# ML estimates for real and hypothetical materials

ML-r2SCAN+rVV10 with HSE06 band edges run on Ir(111) on Na2O(110) (antifluorite structure) finished: electron barrier height = 1.2 eV
ML-r2SCAN with HSE06's shift run on a-Ta10.8Hf10.8Al6.5Si4.6O67.4 (remark: a learned potential made the glass; this method failed a lab check) finished: predicted Tauc gap = 5.0 eV
ML-r2SCAN+rVV10 run on ordered In0.5Al0.5 (space group No. 123), (100) surface finished: vacuum work function = 4.1 eV
ML-r2SCAN meta-GGA run on Cs3K4Bi3Sb2O16 (space group No. 156) finished: hole effective mass = 7 m₀
ML-r2SCAN meta-GGA run on Zr2NbMoN4 (space group No. 31), (210) surface finished: γ_surf = 2.1 J m⁻²
ML-r2SCAN meta-GGA run on Hf3Ta3N (space group No. 227), (100) surface finished: γ_surf = 2.4 J m⁻²
ML-r2SCAN+rVV10 with HSE06 band edges run on Ta(110) coating on MgF2(100) (rutile type) finished: electron barrier height = 2.6 eV
ML-r2SCAN with HSE06's shift run on a-Hf17.7Zr10.1Pb8.3O63.9 (remark: a learned potential made the glass; this method failed a lab check) finished: predicted Tauc gap = 3.9 eV